* SrZr0.25Ti0.75O3/La0.5Y0.5ScO3 on a (001) SrTiO3 substrate: an ML model of a dielectric-dependent hybrid + spin-orbit coupling (remark: this method failed a lab check) hole barrier from the first layer into the second 0.0 eV
* LaScO3/K0.5Ag0.5Ta0.75Sb0.25O3 on SrSnO3(001): an ML model of a dielectric-dependent hybrid + spin-orbit coupling (remark: this method failed a lab check) hole barrier from the first layer into the second 0.0 eV
* PbTi0.25Ge0.75O3/CaZrO3 on a (001) Ba0.5Sr0.5TiO3 substrate: an ML model of a dielectric-dependent hybrid + spin-orbit coupling (remark: this method failed a lab check) hole barrier from the first layer into the second 1.2 eV
* β-Al1.25In0.25Ga0.5O3/β-Al0.25Ga1.75O3 on a (010) β-In0.25Ga1.75O3 substrate: an ML model of a dielectric-dependent hybrid + spin-orbit coupling (remark: this method failed a lab check) hole barrier from the first layer into the second -0.2 eV
* Sr0.5Pb0.5SnO3/LaScO3 on Ba0.5Sr0.5ZrO3(001): an ML model of a dielectric-dependent hybrid + spin-orbit coupling (remark: this method failed a lab check) hole barrier from the first layer into the second 0.4 eV
* AgTa0.25Nb0.75O3/Ba0.5Ca0.5Sn0.25Ge0.75O3 on a (001) La0.5Y0.5Al0.5Sc0.5O3 substrate: an ML model of a dielectric-dependent hybrid + spin-orbit coupling (remark: this method failed a lab check) hole barrier from the first layer into the second 1.0 eV
* BiAlO3/YSc0.25In0.75O3 on a (001) KNb0.75Sb0.25O3 substrate: an ML model of a dielectric-dependent hybrid + spin-orbit coupling (remark: this method failed a lab check) hole barrier from the first layer into the second 0.6 eV
* β-Al1.5In0.5O3/β-Al0.5Ga1.5O3 on a (010) β-Al0.25In0.25Ga1.5O3 substrate: an ML model of a dielectric-dependent hybrid + spin-orbit coupling (remark: this method failed a lab check) hole barrier from the first layer into the second -0.3 eV
* AgTa0.5Nb0.5O3/PbGeO3 on a (001) SrSnO3 substrate: an ML model of a dielectric-dependent hybrid + spin-orbit coupling (remark: this method failed a lab check) hole barrier from the first layer into the second -0.2 eV
* K0.5Ag0.5TaO3/K0.5Na0.5Nb0.5Sb0.5O3 on a (001) SrTiO3 substrate: an ML model of a dielectric-dependent hybrid + spin-orbit coupling (remark: this method failed a lab check) hole barrier from the first layer into the second 0.8 eV
* Sr0.5Ca0.5SnO3/NaTaO3 on SrTiO3(001): an ML model of a dielectric-dependent hybrid + spin-orbit coupling (remark: this method failed a lab check) hole barrier from the first layer into the second -0.3 eV
* β-Al1.25In0.5Ga0.25O3/β-Al1.5In0.5O3 on β-Al0.25Ga1.75O3(−201): an ML model of a dielectric-dependent hybrid + spin-orbit coupling (remark: this method failed a lab check) hole barrier from the first layer into the second 0.2 eV
* K0.5Na0.5SbO3/PbSnO3 on BaSn0.5Ge0.5O3(001): an ML model of a dielectric-dependent hybrid + spin-orbit coupling (remark: this method failed a lab check) hole barrier from the first layer into the second -0.9 eV
* BiAl0.75Sc0.25O3/Ba0.5Sr0.5GeO3 on a (001) K0.5Ag0.5TaO3 substrate: an ML model of a dielectric-dependent hybrid + spin-orbit coupling (remark: this method failed a lab check) hole barrier from the first layer into the second 0.5 eV
* La0.5Bi0.5ScO3/LaScO3 on a (001) BaTiO3 substrate: an ML model of a dielectric-dependent hybrid + spin-orbit coupling (remark: this method failed a lab check) hole barrier from the first layer into the second 0.8 eV
* BaZrO3/Ba0.5Pb0.5Zr0.5Sn0.5O3 on a (001) Sr0.5Pb0.5Zr0.25Hf0.75O3 substrate: an ML model of a dielectric-dependent hybrid + spin-orbit coupling (remark: this method failed a lab check) hole barrier from the first layer into the second -0.6 eV
* AgTaO3/CaTiO3 on AgTaO3(001): an ML model of a dielectric-dependent hybrid + spin-orbit coupling (remark: this method failed a lab check) hole barrier from the first layer into the second 0.5 eV
* KTa0.75Sb0.25O3/NaSbO3 on a (001) BaTiO3 substrate: an ML model of a dielectric-dependent hybrid + spin-orbit coupling (remark: this method failed a lab check) hole barrier from the first layer into the second 0.2 eV
* β-In0.25Ga1.75O3/β-AlIn0.5Ga0.5O3 on β-Al0.75Ga1.25O3(010): an ML model of a dielectric-dependent hybrid + spin-orbit coupling (remark: this method failed a lab check) hole barrier from the first layer into the second 0.0 eV
* β-Al0.25In0.25Ga1.5O3/β-AlIn0.25Ga0.75O3 on β-Ga2O3(−201): an ML model of a dielectric-dependent hybrid + spin-orbit coupling (remark: this method failed a lab check) hole barrier from the first layer into the second 0.2 eV
* NaSbO3/KSbO3 on SrTiO3(001): an ML model of a dielectric-dependent hybrid + spin-orbit coupling (remark: this method failed a lab check) hole barrier from the first layer into the second -0.4 eV
* Sr0.5Pb0.5SnO3/LaGa0.25Y0.75O3 on a (001) Ca0.5Pb0.5Zr0.5Hf0.5O3 substrate: an ML model of a dielectric-dependent hybrid + spin-orbit coupling (remark: this method failed a lab check) hole barrier from the first layer into the second 0.4 eV
* NaSbO3/SrHfO3 on a (001) Sr0.5Pb0.5SnO3 substrate: an ML model of a dielectric-dependent hybrid + spin-orbit coupling (remark: this method failed a lab check) hole barrier from the first layer into the second -0.1 eV
* Sr0.5Pb0.5TiO3/CaZrO3 on LaAl0.5Lu0.5O3(001): an ML model of a dielectric-dependent hybrid + spin-orbit coupling (remark: this method failed a lab check) hole barrier from the first layer into the second 1.5 eV
* YScO3/YSc0.5In0.5O3 on Ba0.5Pb0.5TiO3(001): an ML model of a dielectric-dependent hybrid + spin-orbit coupling (remark: this method failed a lab check) hole barrier from the first layer into the second 0.1 eV
* β-In0.5Ga1.5O3/β-Al0.5In0.25Ga1.25O3 on a (010) β-Ga2O3 substrate: an ML model of a dielectric-dependent hybrid + spin-orbit coupling (remark: this method failed a lab check) hole barrier from the first layer into the second 0.0 eV
* KNbO3/Ba0.5Pb0.5TiO3 on a (001) Ba0.5Ca0.5TiO3 substrate: an ML model of a dielectric-dependent hybrid + spin-orbit coupling (remark: this method failed a lab check) hole barrier from the first layer into the second -1.0 eV
* CaSnO3/LaAl0.5Sc0.5O3 on a (001) SrTiO3 substrate: an ML model of a dielectric-dependent hybrid + spin-orbit coupling (remark: this method failed a lab check) hole barrier from the first layer into the second -0.8 eV
* β-Al1.5In0.5O3/β-Y2O3 on a (001) β-Al1.25In0.5Ga0.25O3 substrate: an ML model of a dielectric-dependent hybrid + spin-orbit coupling (remark: this method failed a lab check) hole barrier from the first layer into the second -0.3 eV
* β-Al1.5In0.5O3/β-AlIn0.25Ga0.75O3 on β-Ga2O3(010): an ML model of a dielectric-dependent hybrid + spin-orbit coupling (remark: this method failed a lab check) hole barrier from the first layer into the second -0.2 eV
* LaYO3/BiGaO3 on a (001) BaSnO3 substrate: an ML model of a dielectric-dependent hybrid + spin-orbit coupling (remark: this method failed a lab check) hole barrier from the first layer into the second -0.9 eV
* PbHf0.25Ti0.75O3/Sr0.5Ca0.5ZrO3 on a (001) SrTiO3 substrate: an ML model of a dielectric-dependent hybrid + spin-orbit coupling (remark: this method failed a lab check) hole barrier from the first layer into the second 1.5 eV